Estimated by a model fitted to DFT

1. Nb3B2(110) [P4/mbm]/InTe(100) [Fm-3m]: ML-predicted r2SCAN+rVV10 work of separation 2.52 J/m²
2. NdSb(100) [Fm-3m]/NbTe4(110) [P4/mcc]: ML-predicted r2SCAN+rVV10 work of separation 0.69 J/m²
3. La2BiO2(101) [I4/mmm]/PdTe2(0001) [P-3m1]: ML-predicted r2SCAN+rVV10 work of separation 0.92 J/m²
4. Im-3m V(100) on Imma Zn2SnO4(010) [spinel (110)]: ML-predicted r2SCAN+rVV10 (remark: this method failed a lab check: work of separation) work of separation 4.24 J/m²
5. F-43m LuNiSb(110) on I-42m Cu2HgSiTe4(110): ML-predicted r2SCAN+rVV10 work of separation 1.33 J/m²
6. LaMg3(110) [Fm-3m]/TiO2(101) [P42/mnm]: ML-predicted r2SCAN+rVV10 (remark: this method failed a lab check: work of separation) work of separation 2.09 J/m²
7. W2C(111) [Pbcn]/Rb2PtCl6(100) [Fm-3m]: ML-predicted r2SCAN+rVV10 (remark: this method failed a lab check: work of separation) work of separation 1.12 J/m²
8. YGe(111) [Cmcm]/NdTe(100) [Fm-3m]: ML-predicted r2SCAN+rVV10 work of separation 1.16 J/m²
9. Ru4Si3(001) [Pnma]/GeF2(100) [P212121]: ML-predicted r2SCAN+rVV10 (remark: this method failed a lab check: work of separation) work of separation 1.43 J/m²
10. NbP(101) [I41md]/Bi(0001) [R-3m]: ML-predicted r2SCAN+rVV10 work of separation 1.06 J/m²
11. WB2(0001) [P63/mmc]/Nb2C(100) [Pnma]: ML-predicted r2SCAN+rVV10 work of separation 4.79 J/m²
12. PtTe(0001) [R-3m]/TaN(11-20) [P-6m2]: ML-predicted r2SCAN+rVV10 work of separation 1.66 J/m²
13. Zr2Si(001) [I4/mcm]/CaBr2(010) [Pnnm]: ML-predicted r2SCAN+rVV10 (remark: this method failed a lab check: work of separation) work of separation 0.76 J/m²
14. Mo2GaC(0001) [P63/mmc]/YSF(10-10) [P63/mmc]: ML-predicted r2SCAN+rVV10 (remark: this method failed a lab check: work of separation) work of separation 1.46 J/m²
15. SrHfO3(010) [Pnma]/LaAsTe(001) [Pnma]: ML-predicted r2SCAN+rVV10 work of separation 1.43 J/m²
16. VB2(10-11) [P6/mmm]/Sr2ZnN2(001) [I4/mmm]: ML-predicted r2SCAN+rVV10 (remark: this method failed a lab check: work of separation) work of separation 1.11 J/m²
17. LaRh(010) [Cmcm]/V8N(110) [P42/mnm]: ML-predicted r2SCAN+rVV10 work of separation 2.69 J/m²
18. GaP(110) [F-43m]/BaBr2(101) [Pnma]: ML-predicted r2SCAN+rVV10 work of separation 0.47 J/m²
19. NiSi(001) [Pnma]/HoTl(100) [Pm-3m]: ML-predicted r2SCAN+rVV10 work of separation 3.38 J/m²
20. Zr2Si(001) [I4/mcm]/V8N(100) [P42/mnm]: ML-predicted r2SCAN+rVV10 work of separation 4.33 J/m²
21. GeTe(110) [Fm-3m]/SnTe(100) [Fm-3m]: ML-predicted r2SCAN+rVV10 work of separation 0.4 J/m²
22. Pm-3m YbIn(111) on P-31m Ta2N(0001): ML-predicted r2SCAN+rVV10 work of separation 3.03 J/m²
23. NdTe(100) [Fm-3m]/PbSe(110) [Fm-3m]: ML-predicted r2SCAN+rVV10 (remark: this method failed a lab check: work of separation) work of separation 0.76 J/m²
24. NiSi2(111) [Fm-3m]/YGe3(010) [Cmcm]: ML-predicted r2SCAN+rVV10 work of separation 2.32 J/m²
25. PdCoO2(01-12) [R-3m]/CuGaO2(01-12) [R-3m]: ML-predicted r2SCAN+rVV10 (remark: this method failed a lab check: work of separation) work of separation 1.03 J/m²
26. Zr2Ni(211) [I4/mcm]/MoB2(10-11) [R-3m]: ML-predicted r2SCAN+rVV10 work of separation 5.53 J/m²
27. Cu2ZnGeS4(001) [I-42m]/NdN(100) [Fm-3m]: ML-predicted r2SCAN+rVV10 work of separation 1.36 J/m²
28. Ag(110) [Fm-3m]/VH2(111) [Fm-3m]: ML-predicted r2SCAN+rVV10 work of separation 1.55 J/m²
29. Fm-3m VN(100) on P42/mnm IrO2(110): ML-predicted r2SCAN+rVV10 work of separation 2.62 J/m²
30. Ti4O5(101) [I4/m]/RbHoO2(10-14) [R-3m]: ML-predicted r2SCAN+rVV10 (remark: this method failed a lab check: work of separation) work of separation 2.23 J/m²
31. I4/mmm NbGa3(112) on Fm-3m Rb2Te(111): ML-predicted r2SCAN+rVV10 (remark: this method failed a lab check: work of separation) work of separation 0.44 J/m²
32. PtSi(100) [Pnma]/LiO(0001) [P63/mmc]: ML-predicted r2SCAN+rVV10 (remark: this method failed a lab check: work of separation) work of separation 2 J/m²